Estimated by a model fitted to DFT

Within surrogate r²SCAN+rVV10, TaO₂ (100) deposited on TiAlN₂ (001) [rock salt (100)] is found to have a work of separation of 2.32 J/m². Within surrogate r²SCAN+rVV10, PtAl (111) deposited on Cs₂O (0001) (remark: this method failed a lab check: work of separation) is found to have a work of separation of 0.67 J/m². LiZn (100) deposited on NbB (010) was studied in surrogate r²SCAN+rVV10, where its work of separation equals 2.88 J/m². TaS₂ (0001) deposited on Pd₂Si (101̄0) was studied in surrogate r²SCAN+rVV10, where its work of separation equals 1.26 J/m². Within surrogate r²SCAN+rVV10, Pm-3m LuPd(100) on Fm-3m NaF(100) (remark: this method failed a lab check: work of separation) is found to have a work of separation of 0.43 J/m². Within surrogate r²SCAN+rVV10, Pm-3m LaPb3(110) on Pnnm RuP2(010) (remark: this method failed a lab check: work of separation) is found to have a work of separation of 1.88 J/m². Within surrogate r²SCAN+rVV10, rhombohedral MoS₂ (0001) deposited on TlBiS₂ (0001) is found to have a work of separation of 0.25 J/m². Within surrogate r²SCAN+rVV10, Ta (111) deposited on AlAs (111)A (remark: this method failed a lab check: work of separation) is found to have a work of separation of 3.4 J/m². CoPt (100) deposited on KO (111) was studied in surrogate r²SCAN+rVV10 (remark: this method failed a lab check: work of separation), where its work of separation equals 0.65 J/m². Within surrogate r²SCAN+rVV10, HfN (100) deposited on Pt₂Si (112) is found to have a work of separation of 2.98 J/m². Within surrogate r²SCAN+rVV10, YTaO₄ (001) deposited on BiNbO₄ (010) is found to have a work of separation of 0.45 J/m². Within surrogate r²SCAN+rVV10, Mo₅Si₃ (101) deposited on CrSBr (001) (remark: this method failed a lab check: work of separation) is found to have a work of separation of 0.65 J/m².